Task: estimate the ML-r2SCAN+rVV10 with HSE06 band edges result for CuAu(101) on top of Sr-terminated SrZrO3(101).
Answer: Schottky barrier height for electrons 2.33 eV

Task: estimate the ML-r2SCAN+U+rVV10 result for Ba3BiFeTi3O12 (R3m) (300 K).
Answer: isotopically pure lattice thermal conductivity 2.63 W/(m·K)

Q: What does ML-r2SCAN, averaged at 300 K, over all directions give for NiCa4O5 (P21)?
A: The average hole effective mass is 6.6 m_e.

Q: What does ML-RPBE give for the (010) facet of Bi4SbS5 (Cm)?
A: The RPBE adsorption energy of N is 1.24 eV.

Task: estimate the ML-r2SCAN on a learned potential's paths result for La migration by the vacancy mechanism in La3IrO7 (Cmcm) (charge: 3, path: the easiest).
Answer: barrier height for migration 1.39 eV

Task: estimate the ML-r2SCAN result for Ga solute in Cu at 400 K.
Answer: Gibbs energy of GB segregation -0.23 eV

Q: What does ML-r2SCAN+U give for PbLa2HfMo4O14 (C2/c)?
A: The ΔHf is -2.65 eV/atom.

Q: What does ML-r2SCAN+rVV10 with HSE06 band edges give for Te on Ge's site in Co4Sn3Ge3Te6 (P21) (in the growth that favours it most) (remark: further charges may be stable)?
A: The ΔHf (EF = E_VBM + Eg/2) is 0.72 eV.

Q: What does ML-HSE06 give for the (010) surface of Be2ZnS3 (Imm2) (from the bulk band edges)?
A: The E_vac − E_VBM is 6.81 eV.

Task: estimate the ML-r2SCAN+rVV10 result for β-Mo2N(001) deposited on hexagonal MoS2(0001) (remark: this method failed a lab check).
Answer: work of interfacial separation 1.36 J/m²

Q: What does ML-PBEsol give for the (103) surface of KAu4Te2Nb (P4/mmm)?
A: The workfunction is 4.08 eV.

Task: estimate the ML-r2SCAN result for MgSb4Te7 (P-3m1).
Answer: ΔHf -0.26 eV/atom

Task: estimate the ML-r2SCAN result for a dilute Pd solute in Sn (I41/amd).
Answer: dissolution energy from the elemental solute -0.49 eV

Task: estimate the ML-r2SCAN+rVV10 result for Lu3Bi2 (P31m).
Answer: ΔHf -0.68 eV/atom

Task: estimate the ML-r2SCAN+rVV10 result for La6SbTe5 (C2/m).
Answer: bulk modulus B0 60 GPa

Task: estimate the ML-r2SCAN+rVV10 result for a-Si32.1Y6.2Ti2.9O18.2N40.6 (remark: a learned potential made the glass).
Answer: density ρ 3.41 g/cm³

Q: What does ML-r2SCAN give for K6La3Ga12Au17 (P21/m)?
A: The electrical resistivity at 300 K is 89 μΩ·cm.

Task: estimate the ML-r2SCAN result for Ge2OF5 (C2/m).
Answer: total (electronic + ionic) dielectric constant 12.0

Q: What does ML-r2SCAN+rVV10 give for RbLaMnS3 (Cmcm)?
A: The hole eff. mass is 6.7 m_e.

Q: What does ML-r2SCAN give for Ba2CrUS6 (C2/m)?
A: The me* is 2.8 m_e.

Task: estimate the ML-r2SCAN with HSE06's shift result for a-Al-Ta-Si-O (cation ratio Al:Ta:Si = 49:44:7) (remark: a learned potential made the glass; this method failed a lab check).
Answer: predicted Tauc gap 4.93 eV

Q: What does an ML model of a learned potential give for amorphous Sb91Co9 oxynitride with 11% N?
A: The density ρ is 4.90 g/cm³.

Q: What does ML-r2SCAN+rVV10 give for Rb2PuBr4F2 (C2/m)?
A: The hole eff. mass is 2.60 m_e.

Task: estimate the ML-r2SCAN+rVV10 result for Rb6OCl3 (R-3c).
Answer: plasma energy 0.53 eV

Task: estimate the ML-r2SCAN result for As solute in Ti at 500 K.
Answer: Gibbs energy of GB segregation -0.47 eV

Task: estimate the ML-r2SCAN result for the (100) facet of Sc2FeIn (P4/mmm).
Answer: workfunction 3.39 eV

Task: estimate the ML-r2SCAN+rVV10 result for the NiAl(110)/monolayer ZrS2 contact.
Answer: unrelaxed separation energy per unit area 0.89 J/m²

Task: estimate the ML-HSE06+SOC result for InxAl1−xAs (x = 0.1875)/In0.4375Al0.4375Ga0.125P (substrate: GaAs(110)) (remark: this method failed a lab check).
Answer: VBO (In0.1875Al0.8125As − In0.4375Al0.4375Ga0.125P) 0.39 eV

Task: estimate the ML-r2SCAN result for FeRuGa (I4mm).
Answer: bulk modulus B0 192 GPa

Task: estimate the ML-r2SCAN with HSE06 band edges result for a substitutional Sn impurity at the Hf site (Sn_Hf) in Er2HfS5 (Pnma) (in the growth regime where the defect forms most readily) (remark: further charges may be stable).
Answer: ΔHf (EF = E_VBM + Eg/2) 0.48 eV

Q: What does ML-r2SCAN+rVV10 with HSE06 band edges give for SiO2(100) (P41212) on top of tetragonal CaHI(001)?
A: The VBO (SiO2 − CaHI) is -2.30 eV.

Q: What does ML-r2SCAN give for RbNbS2 (P63/mmc) (at 300 K)?
A: The isotopically pure lattice thermal conductivity is 11.3 W/(m·K).